Crystal	Space group	System	Functional	Result
Zn2P2Se6	R-3	at 300 K	ML-r2SCAN+rVV10	4ph percentage of the scattering rate of heat-carrying modes 15.4
SnVN2	P-3m1	-	ML-revTPSS	density 6.83 g/cm^3
Fe2OF8	P1	-	ML-r2SCAN+U+rVV10 and HSE06	RI 1.592
LuBiO3	R-3	-	ML-r2SCAN	position of the strongest infrared absorption band 252 1/cm